| formula | symmetry | theory | static εr |
|---|---|---|---|
| CaBi2SnO6 | Cmce | ML-DFT (r2SCAN) | 36.3 |
| CaPd(BO3)2 | R-3 | ML-DFT (r2SCAN) | 9.7 |
| Al26BP27 | F-43m | ML-DFT (r2SCAN) | 9.6 |
| Na2BiSbSe4 | P2/m | ML-r²SCAN and r²SCAN+rVV10 | 74 |
| Ca2Mn3F10 | R-3m | ML-r²SCAN+U and HSE06 | 9.1 |
| ordered Ba0.75Sr0.25La2F8 | P1 | ML-PBE0 | 13.2 |
| BaIn4Ti4O15 | P3c1 | ML-hybrid DFT (HSE06) | 46.2 |
| Ca3Tb7ZrInS17 | C2/c | ML-r²SCAN and r²SCAN+rVV10 | 16.2 |